# Neural-network predictions for materials that may not exist

formula  space group  theory  bulk modulus B0 [GPa]
HgInAlSe4  I-4, No. 82  ML-r2SCAN+rVV10  36.8